# Output of a DFT surrogate for known or invented materials

formula; symmetry; system; method; remark; result
interface of InAs0.1875P0.8125 with GaP0.625Sb0.375 grown on InP(001); -; -; ML-HSE06 + spin-orbit coupling; this method failed a lab check; valence band offset (first layer relative to the second layer) -0.60 eV
film of a-Pr0.7Be0.3O1.35 on InGaAs2; -; -; ML-r²SCAN with hybrid band edges; "a learned potential made the glass; this method failed a lab check; 4f levels left out"; conduction band offset (insulator relative to the semiconductor) 2.83 eV
RuIr on amorphous Al2O3; -; -; ML-r2SCAN meta-GGA; "a learned potential made the glass; this method failed a lab check"; Φ_m,eff 4.69 eV
Ca2Ni12As7; No. 174; -; ML-r2SCAN meta-GGA; -; bulk resistivity at room temperature 95 μΩ-cm
Pd3Ta/a-ZrO2 interface; -; -; ML-r2SCAN meta-GGA; a learned potential made the glass; unrelaxed W_sep 1.71 J/m²
CaGa on amorphous Al2O3 with 4.5 O/nm² between them; -; -; ML-r2SCAN meta-GGA; "a learned potential made the glass; this method failed a lab check"; Φ_m,eff 3.38 eV
TiAl(101)/Sr2TiO4(001) interface; -; -; ML-r²SCAN+rVV10 with HSE06 band edges; -; Schottky barrier Φ_n -0.24 eV
(010)-oriented ordered Mg0.75Zn0.25Te surface; No. 31; from the bulk band edges; ML-r²SCAN+rVV10; -; ionization energy 6.02 eV
MgF2(101) [P42/mnm] on LaAlO3(01-12) [R-3c]; -; -; ML-r²SCAN+rVV10 with HSE06 band edges; -; valence band offset (film relative to the substrate) -3.83 eV
BaMgC; No. 129; Mg/Ba site exchange, charge: 0; ML-r2SCAN meta-GGA; -; formation energy of a close antisite pair 2.62 eV
glassy Ti0.39Mg0.25La0.21Ta0.15O1.72; -; -; ML-r2SCAN meta-GGA; a learned potential made the glass; formation energy -3.09 eV per atom
(0001)-oriented Mg2TeI2 surface; No. 164; -; ML-r²SCAN+rVV10; -; ionization energy 5.78 eV